Estimated by a model fitted to DFT

monoclinic Ga2O3, fluorine–iodine defect pair (F(O)–I(O)) by surrogate DFT-HSE06 → binding energy (positive = bound) for F(O)^{•} + I(O)^{•} → (F(O)-I(O))^{••} -0.14 eV
AlAs (space group F-43m), N migration by the interstitial mechanism, zinc-blende, charge +2 by ML-estimated DFT-r2SCAN → migration barrier 1.56 eV
wurtzite GaN (space group P63mc), magnesium–vacancy defect pair (Mg(Ga)–v(N)) by ML-DFT-HSE06 (remark: shallow levels aren't counted) → (2+/0) level relative to the valence band maximum 0.77 eV
2H-MoS2 (space group P63/mmc), P on S's site next to interstitial Na by ML-DFT-HSE06 → binding energy (positive = bound) for E_F at the VBM 0.55 eV
TiO2 (space group P42/mnm), manganese interstitial migration, rutile, charge state +3 by ML-DFT-HSE06 → migration barrier 1.05 eV
InP (space group F-43m), chlorine interstitial migration, zinc-blende, charge state +3 by ML-DFT-r2SCAN → migration barrier 1.61 eV
monoclinic ZrO2, niobium–sodium defect pair (Nb(Zr)–Na(i)) by surrogate DFT-HSE06 (remark: shallow levels aren't counted) → (2+/+) level relative to the valence band maximum 3.57 eV
α-SnO, tungsten–hydrogen defect pair (W(Sn)–H(i)) by ML-estimated DFT-HSE06 → binding energy (positive = bound) for W(Sn)^{×} + H(i)^{•} → (W(Sn)-H(i))^{•} 0.31 eV
HfO2 (space group Pca21), tungsten–lithium defect pair (W(Hf)–Li(i)) by ML-DFT-HSE06 → binding energy (positive = bound) for W(Hf)′ + Li(i)^{•} → (W(Hf)-Li(i))^{×} 0.5 eV
rutile SnO2 (space group P42/mnm), carbon–cobalt defect pair (C(Sn)–Co(i)) by ML-estimated DFT-HSE06 (remark: shallow levels aren't counted) → (2+/+) level's depth below the conduction band minimum 0.75 eV
YF3 (space group Pnma), copper interstitial migration, orthorhombic, charge state +2 by estimated DFT-r2SCAN → migration barrier 1.61 eV
wurtzite ZnO (space group P63mc), N on O's site next to interstitial Fe by ML-estimated DFT-HSE06 → binding energy (positive = bound) for neutral pair from neutral constituents 2.04 eV